ML-r2SCAN with HSE06 band edges gives N on the O site (NO) in C10H26O6P2Sn in P-1 (growth conditions giving the lowest defect formation energy) (remark: further charges may be stable) a formation energy with the Fermi level at midgap of 1.9 eV.